These calculated values have been blurred a little, so none is exact

We ran approximate hybrid DFT (HSE06) on the Sn-O pair (Sn_Hf–O_i) in monoclinic hafnium oxide (remark: the host may rearrange around Sn_Hf–O_i(-4)) and found that its ε(2-/4-) − E_v is 4.52 eV. When Mo vacancy in 2H-MoS2 in P63/mmc is calculated with approximate hybrid DFT (HSE06) (remark: v_Mo(-3) may not be converged), the ε(2-/3-) − E_v is 1.4 eV. We ran approximate hybrid DFT (HSE06) on the Be-Zn pair (Be_Ga–Zn_Ga) in monoclinic gallium oxide (remark: the host may rearrange around Be_Ga–Zn_Ga(+2); the host may rearrange around Be_Ga–Zn_Ga(+1)) and found that its ε(2+/+) − E_v is 0.3 eV. We ran approximate hybrid DFT (HSE06) on N on O's site next to interstitial H in hexagonal La2O3 in P-3m1 (remark: the host may rearrange around N_O–H_i(+6); N_O–H_i(+6) may not be converged; N_O–H_i(+5) may not be converged) and found that its ε(6+/5+) − E_v is 0.67 eV.